Predictions of a model fitted to DFT for possibly hypothetical materials

[ML-HSE06+SOC] junction between ZnSeTe (Te content 75%) and Al0.5625Ga0.4375As0.4375Sb0.5625 on a (110) InAs0.9375Sb0.0625 substrate (remark: this method failed a lab check): CBO (Al0.5625Ga0.4375As0.4375Sb0.5625 relative to ZnSe0.25Te0.75) = -0.1 eV
[ML-HSE06+SOC] junction between InP and InGaP (In content 75%) on a (001) AlP substrate (remark: this method failed a lab check): CBO (In0.75Ga0.25P relative to InP) = 0.2 eV
[ML-HSE06+SOC] In0.5625Ga0.4375As/AlAs0.5625P0.4375 on InP(001) (remark: this method failed a lab check): CBO (AlAs0.5625P0.4375 relative to In0.5625Ga0.4375As) = 0.4 eV
[ML-HSE06+SOC] junction between GaAsSb (Sb content 50%) and InAlAs (In content 43.75%) on a (001) InP substrate (remark: this method failed a lab check): CBO (In0.4375Al0.5625As relative to GaAs0.5Sb0.5) = 0.1 eV